Approximate values: calculated results with some random noise added.

With approximate HSE06 + SOC, the E_v(first layer) - E_v(second layer) for InP/InAs0.3125P0.6875 on InAs0.6875P0.3125(001) is about -0.15 eV.
Method: approximate r2SCAN; property: highest saddle-point energy for solute jumps; structure: vacancy-assisted diffusion of substitutional Nb on Ti sites in rock-salt TiN; value: about 4.6 eV.
For the E(Ge site, interior of Ge) − E(main interface site) of Ga_Ge or Ga_Si at the Ge/Si(001) interface (1.69×10¹⁴ per cm²), approximate r2SCAN yields -0.1 eV.
Note on In substituting for Zn next to Mg substituting for Zn in B4 ZnO: association energy (neutral defects, isolated defects minus complex) with approximate HSE06 is -0.2 eV.
